Surrogate-model predictions

{"compound": "monoclinic Ba₂Bi₂O₅ (100) grown on chalcopyrite-type CuPN₂ (110)", "method": "estimated r2SCAN+rVV10", "interface separation energy [J/m^2]": 1.73}
{"compound": "rhombohedral Ni₃Se₂ (112̄0) grown on cubic YPt₃ (100)", "method": "estimated r2SCAN+rVV10", "interface separation energy [J/m^2]": 3.33}
{"compound": "cubic Rb₂O (100) grown on cubic RuGe (100)", "method": "estimated r2SCAN+rVV10", "interface separation energy [J/m^2]": 0.63}
{"compound": "hexagonal YGa₂ (101̄1) grown on fcc Ac (110)", "method": "estimated r2SCAN+rVV10", "interface separation energy [J/m^2]": 1.91}
{"compound": "F-43m BN(100) on P42/mnm RuIn3(001)", "method": "estimated r2SCAN+rVV10", "interface separation energy [J/m^2]": 1.46}
{"compound": "rhombohedral YOF (0001) grown on orthorhombic SrZnO₂ (001)", "method": "estimated r2SCAN+rVV10", "interface separation energy [J/m^2]": 1.51}
{"compound": "orthorhombic V₃B₄ (001) grown on cubic SnTe (100)", "method": "estimated r2SCAN+rVV10", "remark": "this method failed a lab check: work of separation", "interface separation energy [J/m^2]": 2.45}
{"compound": "Pa-3 PdAs2(110) on P6/mmm ScB2(10-11)", "method": "estimated r2SCAN+rVV10", "interface separation energy [J/m^2]": 2.29}
{"compound": "hexagonal Sr (101̄1) grown on cubic MgPd (110)", "method": "estimated r2SCAN+rVV10", "interface separation energy [J/m^2]": 1.51}
{"compound": "Pnma SrNbO3(100) on Cmcm ZrSi2(021)", "method": "estimated r2SCAN+rVV10", "interface separation energy [J/m^2]": 2.09}
{"compound": "cubic NiAl (110) grown on orthorhombic InI (001)", "method": "estimated r2SCAN+rVV10", "remark": "this method failed a lab check: work of separation", "interface separation energy [J/m^2]": 0.68}
{"compound": "rhombohedral Bi (011̄5) grown on TiO₂ (100) (P4₂/mnm)", "method": "estimated r2SCAN+rVV10", "remark": "this method failed a lab check: work of separation", "interface separation energy [J/m^2]": 0.3}
{"compound": "cubic ZnAl₂O₄ (100) grown on tetragonal Si₃Ge (110) [diamond structure (100)]", "method": "estimated r2SCAN+rVV10", "interface separation energy [J/m^2]": 2.53}
{"compound": "orthorhombic SrHfO₃ (010) grown on cubic TiCoSb (100)", "method": "estimated r2SCAN+rVV10", "interface separation energy [J/m^2]": 1.65}
{"compound": "hexagonal Co (0001) grown on tetragonal Cr₅B₃ (112)", "method": "estimated r2SCAN+rVV10", "interface separation energy [J/m^2]": 4.86}
{"compound": "L10 MnPt (101) grown on cubic TaIr₃ (111)", "method": "estimated r2SCAN+rVV10", "interface separation energy [J/m^2]": 4.84}
{"compound": "tetragonal Cu₂ZnSnSe₄ (100) grown on tetragonal PbClF (001)", "method": "estimated r2SCAN+rVV10", "interface separation energy [J/m^2]": 0.29}
{"compound": "NbC (110)–Ni (001) interface", "method": "estimated r2SCAN+rVV10", "remark": "this method has passed no lab check, and failed one on pairs that react", "work of interfacial separation per unit area [J/m^2]": 4.49}
{"compound": "Fm-3m Ag(111) on Ibam SiSe2(100)", "method": "estimated r2SCAN+rVV10", "remark": "this method failed a lab check: work of separation", "interface separation energy [J/m^2]": 0.32}
{"compound": "rhombohedral NaYS₂ (101̄4) grown on mullite-type Bi₂Al₄O₉ (010)", "method": "estimated r2SCAN+rVV10", "interface separation energy [J/m^2]": 0.52}
{"compound": "Pm-3m SrTl(100) on I4/mcm CoSn2(101)", "method": "estimated r2SCAN+rVV10", "interface separation energy [J/m^2]": 1.58}
{"compound": "cubic YB₁₂ (110) grown on hexagonal TaB₂ (101̄1)", "method": "estimated r2SCAN+rVV10", "interface separation energy [J/m^2]": 3.02}
{"compound": "rhombohedral MoS₂ (0001) grown on trigonal MgBr₂ (0001)", "method": "estimated r2SCAN+rVV10", "interface separation energy [J/m^2]": 0.22}
{"compound": "cubic ZrRh₃ (100) grown on cubic BaNbO₃ (100)", "method": "estimated r2SCAN+rVV10", "interface separation energy [J/m^2]": 3.19}
{"compound": "cubic Laves phase PrPt₂ (110) grown on bcc Nb (100)", "method": "estimated r2SCAN+rVV10", "interface separation energy [J/m^2]": 4.04}
{"compound": "hexagonal Tm (101̄0) grown on C15 YRh₂ (100)", "method": "estimated r2SCAN+rVV10", "interface separation energy [J/m^2]": 3.72}
{"compound": "L12 Ni₃Si (110) grown on CsCl-type PrHg (100)", "method": "estimated r2SCAN+rVV10", "interface separation energy [J/m^2]": 3.75}
{"compound": "β-gallia-type Ga₂O₃ (100)–Ce (111) interface", "method": "estimated r2SCAN+rVV10", "remark": "this method failed a lab check: a work of adhesion's change between two substrates", "work of interfacial separation per unit area [J/m^2]": 1.53}
{"compound": "R32 Ni3Se2(10-11) on P-62m TaN(11-20)", "method": "estimated r2SCAN+rVV10", "interface separation energy [J/m^2]": 1.04}
{"compound": "B2 VTc (100) grown on CsCl-type PrCd (100)", "method": "estimated r2SCAN+rVV10", "interface separation energy [J/m^2]": 3.51}
{"compound": "anti-Ruddlesden–Popper Ca₄Bi₂O (001) grown on cubic SrCl₂ (110)", "method": "estimated r2SCAN+rVV10", "interface separation energy [J/m^2]": 0.72}
{"compound": "cubic SrO (100) grown on rhombohedral Sr₂NBr (101̄1)", "method": "estimated r2SCAN+rVV10", "interface separation energy [J/m^2]": 0.33}